ML-HSE06 predicts that the (112) surface of YMgAsO [P4/nmm] (from the bulk band edges) has an ionization potential (IP) of 4.47 eV.